Neural-network predictions for known or invented materials

Calculations on PbSiSbH6Cl3 (Pm) with ML-r2SCAN+SOC yield a r2SCAN Eg w/ SOC of 1.9 eV.
With ML-r2SCAN+SOC, we obtain for NaGaSeS (Cc) a r2SCAN Eg w/ SOC of 2.8 eV.
With ML-r2SCAN+SOC, we obtain for C13H11BrAs2O3S (P21) a r2SCAN Eg w/ SOC of 3.2 eV.
Calculations on LaTa3O9 (C2) with ML-r2SCAN+SOC yield a r2SCAN Eg w/ SOC of 3.1 eV.
Calculations on NaBa2ReO6 (P21/c) with ML-r2SCAN+SOC yield a r2SCAN Eg w/ SOC of 2.5 eV.
Calculations on RaAsO3 (P1) with ML-r2SCAN+SOC yield a r2SCAN Eg w/ SOC of 3.9 eV.
Calculations on Rb2CuTe2 (Immm) with ML-r2SCAN+SOC yield a r2SCAN Eg w/ SOC of 0.4 eV.
With ML-r2SCAN+SOC, we obtain for Nb3V3S4O8F6 (I41md) a r2SCAN Eg w/ SOC of 0.6 eV.